# Predictions of a model fitted to DFT for materials that may not exist (not simulated directly)

Q: What does ML-r²SCAN with HSE06 band edges give for AuIn2 on 4H-SiC(000-1) (remark: this method failed a lab check)?
A: The electron barrier is 2.32 eV.